Estimated by a model fitted to DFT

ML-HSE06 run on beta-Ga2O3, Be_Ga-Co_i pair finished: pair binding energy at total charge 0 = 1.05 eV
ML-estimated HSE06 run on bixbyite In2O3, scandium replacing an indium atom paired with substitutional selenium on the oxygen sublattice (remark: shallow levels aren't counted) finished: +6/+4 thermodynamic level below the CBM = 2.1 eV
ML-estimated HSE06 run on β-N4Si3, pair made of substitutional Al on the Si site and an interstitial vanadium atom finished: binding energy (positive if they attract) (Al_Si(-1) + vanadium_i(-1) → Al_Si–vanadium_i(-2)) = -0.35 eV
ML-predicted HSE06 run on α-quartz SiO2 (space group P3221), carbon interstitial beside zinc in place of one silicon atom finished: pair binding energy (Zn_Si(-1) + C_i(+2) → Zn_Si–C_i(+1)) = 4.81 eV
ML-estimated HSE06 run on zinc-blende SiGe, Au on the Ge sublattice with a single C atom replacing Si as its nearest neighbour, an ordered alloy finished: binding energy (Fermi level at the valence band's top) = 0.34 eV
ML-estimated HSE06 run on wurtzite GaN (space group P63mc), Mo on Ga's site next to Zn on Ga's site (remark: shallow levels aren't counted) finished: E(+2/+1) − E_VBM = 1.24 eV
ML-predicted HSE06 run on bulk hexagonal BN, complex of P on the B site and a Mn atom at an interstitial site finished: binding energy when E_F lies at mid-gap = 1.17 eV
estimated HSE06 run on wurtzite ZnO, lithium atom at an interstitial site beside substitutional chlorine on the oxygen sublattice finished: energy lowering upon pairing, Cl_O(+1) + Li_i(+1) → Cl_O–Li_i(+2) = -0.43 eV
estimated HSE06 run on rutile SnO2 (space group P42/mnm), In-on-Sn substitution and a single Na interstitial side by side (remark: shallow levels aren't counted) finished: +1/0 charge-state transition energy above the VBM = 0.18 eV
ML-predicted HSE06 run on polar orthorhombic HfO2, H_i defect and the Fe-on-Hf substitution side by side finished: binding energy (positive if they attract) (Fe_Hf(-1) + H_i(+1) → Fe_Hf–H_i(0)) = 0.48 eV
estimated HSE06 run on bulk 2H-MoS2, Mg_Mo substitutional defect adjacent to the P-on-S substitution finished: binding energy with pair and constituents neutral = 1.3 eV
ML-predicted HSE06 run on hafnon, HfSiO4, complex of one Zn atom in place of a host Hf atom and one C atom in place of a host Hf atom at nearest-neighbour separation finished: binding energy (Fermi level at mid-gap) = 0.53 eV
ML-predicted r2SCAN run on ZnS, Se on S moving with a neighbouring V_S in charge state +2, zinc-blende finished: migration enthalpy = 1.83 eV
ML-estimated HSE06 hybrid DFT run on zinc-blende GaP (space group F-43m), vanadium at an interstitial site adjacent to gallium-site calcium finished: binding energy (positive if they attract) (Ca_Ga(-1) + vanadium_i(+1) → Ca_Ga–vanadium_i(0)) = 0.67 eV
ML-predicted HSE06 run on hexagonal La2O3, As_O-C_La complex finished: fixed-charge binding energy for As_O(+1) + C_La(+1) → As_O–C_La(+2) = 2.17 eV
ML-predicted HSE06 run on HfZrO4 (space group Pc), Mg at a site normally held by Hf with a single Mn interstitial as its nearest neighbour, an ordered alloy (remark: shallow levels aren't counted) finished: 0/-1 level relative to the VBM = 3.39 eV
surrogate HSE06 run on 4H-SiC, one Pt atom in place of a host Si atom in the first coordination shell of the Mn interstitial (remark: shallow levels aren't counted) finished: energy of the -1/-2 transition below the conduction band bottom = 0.4 eV
ML-estimated r2SCAN run on ZrN (space group Fm-3m), Ag_N–V_N complex, rock-salt finished: kinetic barrier to long-range diffusion = 3.79 eV
ML-HSE06 hybrid DFT run on diamond cubic Si, vanadium interstitial neighboring Ge on a lattice site finished: complex binding energy (energy cost of separating the pair) for p-type limit, EF = Ev = 0.01 eV
ML-estimated HSE06 run on wurtzite AlN, nearest-neighbor pair of an O_i interstitial and substitutional Mo on the Al sublattice finished: binding energy for all-neutral constituents = 2.45 eV
surrogate r2SCAN run on rock-salt TiC, Mg on the Ti site paired with a Ti vacancy finished: kinetic barrier to long-range diffusion = 4.48 eV
ML-predicted r2SCAN run on tetragonal ZrO2, C on the O site paired with a O vacancy in charge state 0 finished: migration barrier = 1.62 eV
estimated HSE06 run on InGaZnO4 (space group P2/m), Ag on Zn's site next to N on O's site, an ordered alloy finished: equilibrium binding energy at the valence band's top = 1.11 eV
estimated HSE06 run on diamond (C), Y substituting for C paired with a H atom at an interstitial site (remark: shallow levels aren't counted) finished: +1/0 thermodynamic level below the CBM = 4.06 eV